# Learned estimates of DFT results (not simulated directly)

When amorphous ZrO2 with a Mn3Ir overlayer is calculated with ML-r²SCAN (remark: a learned potential made the glass; this method failed a lab check), the effective work function is 4.4 eV. We ran ML-r²SCAN on amorphous SiO2 with a MgW overlayer (remark: a learned potential made the glass; this method failed a lab check) and found that its effective work function is 3.3 eV. When amorphous Al2O3 with a NMg overlayer is calculated with ML-r²SCAN (remark: a learned potential made the glass; this method failed a lab check), the effective work function is 3.5 eV. When OsSc on amorphous HfO2 is calculated with ML-r²SCAN (remark: a learned potential made the glass; this method failed a lab check), the effective work function is 3.5 eV.